Estimates for ideal, clean interfaces

## Fddd RuAl2(001) on I41/a SrZnF4(001)
surrogate r²SCAN+rVV10 results
ideal work of separation (W_sep): 0.87 J/m2